About these data: all values are estimated by a machine-learned model of the named method and are neither calculated nor measured. Some random noise has been added.

We consider the Ti (0001)/WC-ended W2C (110) junction incorporating carbon at a coverage of 0.55 ML (remark: not checked against measurements), for which the estimated r2SCAN relaxed film-substrate work of separation is 6.7 J/m².
System: Pd (001) bonded to β-silicon nitride-type Si3N4 (0001) with 1.2e15 oxygen atoms per square centimetre in between (remark: this method failed its lab check); functional: estimated r2SCAN+rVV10; impurity-modified work of separation: 2.63 J/m².
For the V (110)-on-La2SiO5 (-101) interface carrying 4.1e14 atoms/cm² of hydrogen (remark: this method failed a lab check: a work of adhesion's change between two substrates), we find the estimated r2SCAN+rVV10 work of separation after relaxation to be 1.7 J/m².
Turning to Ta (110) deposited over nitrogen at 1/3 monolayer coverage on Ti5Si3 (10-10) (remark: not checked against measurements), the estimated r2SCAN work of separation after relaxation amounts to about 3.9 J/m².
Question: For an interface holding an amount of titanium equivalent to 0.90 ML between Pd (001) and BaO-ended BaTiO3 (001) (remark: not checked against measurements), what is the relaxed interfacial work of separation in estimated r2SCAN? Answer: 1.6 J/m².
We report the estimated r2SCAN interfacial work of separation (both surfaces relaxed, impurity retained by the one that binds it more strongly) for Li (110) on TaN-ended Ta2N (-12-11) with 3.9 fluorine atoms per square nanometre between them (remark: not checked against measurements) as 2.0 J/m².
The entry for PbF2 (111) covered first with an amount of chlorine equivalent to 0.40 ML and then with V (110) (remark: this method failed a lab check: a work of adhesion's change between two substrates) records the estimated r2SCAN+rVV10 work of separation after relaxation as 0.7 J/m².
According to estimated r2SCAN, the relaxed work of separation (cost per unit area of detaching the film, with the impurity on the more favourable face) for Sn (100) in contact with GaN (10-10) across an interface containing hydrogen at an areal density of 4.3 nm^-2 (remark: not checked against measurements) equals 1.0 J/m².
